Sr3Mn2V3I12O3F6 [Pca2_1] by ML-r²SCAN+U => separation of the two highest valence bands in the VBM spin channel 0.01 eV
UHf2S6 [P-31m] by ML-r²SCAN+rVV10 => separation of the two highest valence bands in the VBM spin channel 0.03 eV